| formula | space group | functional | colour CIELAB (L*) |
|---|---|---|---|
| Sc<sub>2</sub>Pd<sub>3</sub>Zn<sub>6</sub> | P-62m, #189 | ML-r2SCAN | 85 |
| Ir<sub>4</sub>CoZn<sub>8</sub> | Pmm2, #25 | ML-r2SCAN | 78 |
| Al<sub>6</sub>Ga<sub>3</sub>Fe<sub>5</sub>PdAu<sub>24</sub> | Cmm2, #35 | ML-r2SCAN | 84 |
| Dy<sub>2</sub>Sc<sub>2</sub>VGe<sub>2</sub>Pd<sub>4</sub> | F-43m, #216 | ML-r2SCAN | 75 |
| Au<sub>3</sub>Mg<sub>7</sub> | C2/m, #12 | ML-r2SCAN | 92 |
| GaRhNi | Imma, #74 | ML-r2SCAN | 81 |
| HfRuGe | P-62m, #189 | ML-r2SCAN | 75 |
| Sc4ZnAl3 | I4/mmm | ML-r2SCAN | 81 |
| EuLa<sub>2</sub>Mg | P-3m1, #164 | ML-r2SCAN | 83 |
| Y2Pd8Se | Immm | ML-r2SCAN | 76 |
| Y15Cu8Sb9Rh6 | P1 | ML-r2SCAN | 72 |
| Ti<sub>3</sub>Ga<sub>7</sub> | Cmmm, #65 | ML-r2SCAN | 78 |